According to ML-r2SCAN with hybrid band edges, the amorphous Dy₀.₉Be₀.₁O₁.₄₅–gallium nitride interface (remark: a learned potential made the glass; this method failed a lab check; 4f levels left out) has a conduction-band offset (Dy₀.₉Be₀.₁O₁.₄₅ minus GaN) of 1.37 eV.
According to ML-r2SCAN+rVV10, monoclinic Sc₃K₂Te₆ (#12) has a bulk modulus K of 27.9 GPa.